## Ir(110)/monolayer SnSe junction
ML-r2SCAN+rVV10 with HSE06 band edges results
remark: this method failed a lab check
electron barrier: 0.58 eV

## Os(0001)/monolayer α-In2Se3 (octahedral In down) junction
ML-r2SCAN+rVV10 with HSE06 band edges results
remark: this method failed a lab check
electron barrier: -0.21 eV